ML estimates for possibly hypothetical materials (not calculations)

ML-r2SCAN+U run on Na2BaUF8 in P1 finished: mean electron effective mass = 35 m_e
ML-r2SCAN+rVV10 run on Cl3Cr3I4Se in P3m1 finished: mean electron effective mass = 1.85 m_e
ML-r2SCAN+U run on InMnO6Ta in P4_2nm finished: mean electron effective mass = 1.23 m_e
ML-r2SCAN+rVV10 run on AcBi2Na3Se6 in C2/m finished: mean electron effective mass = 0.44 m_e
ML-DFT (r2SCAN) run on Be9Hg2Te9 in P3m1 finished: mean electron effective mass = 0.47 m_e
ML-r2SCAN+rVV10 run on AsGd6O14W in Pm finished: mean electron effective mass = 4.7 m_e
ML-r2SCAN+rVV10 run on Ca8K7RbSb8 in P-6m2 finished: mean electron effective mass = 0.49 m_e
ML-r2SCAN+U run on Mg3NiO4 in Cmmm finished: mean electron effective mass = 5.9 m_e